Estimates, from a fitted model

For each compound: ML-estimated electron effective mass [free electron masses]; ML-estimated bulk modulus K [GPa]; ML-estimated E_g [electron volts]
AlZn3InO6, 0.289 164 3.39
magnesium germanium arsenide, 0.096 63 1.49
La5Zn6Ga3P2O23, 0.467 122 4.52
Ca3.1Gd0.9Bi3 (I-43d, no. 220), 0.392 41.9 0.30
Y4Cs7I19, 1.39 11.1 3.81
BaAs2HI7, 0.87 13.0 2.08
SrCa5Zr2Ga4O16, 0.501 108 5.12
Cd1.15In1.666Lu0.034Sn0.15O4, 0.220 156 3.18